Surrogate-model predictions

formula & symmetry & system & functional & result \\
\hline
polar orthorhombic HfO$_2$ & Pca2$_1$ & carbon–tungsten defect pair (C$_{Hf}$–W$_{Hf}$) & ML-estimated DFT-HSE06 & binding energy (positive if they attract) (C_Hf(-4) + W_Hf(-1) → C_Hf–W_Hf(-5)) 0.58 eV \\
3C-SiC & F$\bar{4}$3m & phosphorus–vacancy defect pair (P$_{Si}$–Va$_{Si}$) & ML-predicted DFT-HSE06 & binding energy (positive if they attract) (P_Si(+1) + v_Si(0) → P_Si–v_Si(+1)) 0.04 eV \\